According to ML-r2SCAN, monoclinic Sr2Zn3F10 (C2/m, No. 12) has a transverse sound speed of 2.44 km/s.

At the ML-r²SCAN+rVV10 level, monoclinic Sr4NdSm2Al2Se9 (P2/m, No. 10) shows a resistivity times mean free path along worst axis of 136 ×10⁻¹⁶ Ω m².

At the ML-r²SCAN+rVV10 level, orthorhombic KSrPS4 (Pnma, No. 62) (300 K) shows a median speed (heat carriers) of 1.74 km/s.

At the ML-r2SCAN level, rhombohedral PuB2In (R-3m, No. 166) shows a colour CIELAB (L*) of 77.7.

At the ML-r2SCAN level, tetragonal Ca2CrAg5 (I4/mmm, No. 139) shows a log moment slope with log volume of 0.19.

At the ML-r²SCAN+U level, BVTe2O8 (P2/c) shows a distance to the next valence band of its spin of 0.006 eV.

According to ML-r2SCAN, monoclinic Na5MgTa6Sn6Au5 (P2_1, No. 4) has an estimated least direct gap with spin-orbit coupling of 0.62 eV.

According to ML-r2SCAN, trigonal AlRh3 (P3m1, No. 156) has a highest phonon frequency of 343 cm-1.

According to ML-HSE06, the tetragonal AgMg2GaS4 (001) surface (I-42m, No. 121) (from the bulk band edges) has an electron affinity of 4.40 eV.

According to ML-r2SCAN, tetragonal SrPt2Cu4 (P4_2/mnm, No. 136) has a Poisson ratio of 0.349.

According to ML-r2SCAN, In4PtSn10 (R-3m) has a least unscreened plasma energy over polarisations of 4.41 eV.

According to ML-r2SCAN, tetragonal GdIn(VO4)2 (I-4m2, No. 119) has a longitudinal sound speed of 6.20 km/s.